# Values estimated by a neural network for possibly hypothetical materials (not calculations)

formula & space group & theory & direct-transition absorption onset at α = 1 × 10⁴ cm⁻¹ [eV] \\
\hline
ZnFeTaO4 & C2/m & ML-r2SCAN+U shifted to the HSE06 gap & 1.85 \\